crystal & symmetry & theory & γ$_{surf}$ [J m⁻²] \\
\hline
(30$\bar{1}$)-oriented Be$_{2}$Ge$_{2}$As$_{3}$P surface & C2 & ML-r²SCAN+rVV10 & 1.16 \\
(100)-oriented V$_{2}$W$_{2}$Os surface & I4/mmm & ML-r²SCAN+rVV10 & 3.73 \\